Surrogate-model predictions

Calculations on orthorhombic Si₂CN₄(100) with an α-Ta(100) overlayer with ML-r2SCAN+rVV10 (remark: this method failed a lab check: work of separation) yield a work of separation of 2.74 J/m². Calculations on C49 ZrSi₂(010) with a hexagonal Ru(10-10) overlayer with ML-r2SCAN+rVV10 yield a work of separation of 5.17 J/m².